# Predictions of a model fitted to DFT for possibly hypothetical materials (not calculations)

[ML-r2SCAN meta-GGA] hexagonal MgCr2V2O8 (space group P-6), at 300 K: lattice thermal conductivity κ_pure of isotopically pure material = 9.7 W/(m·K)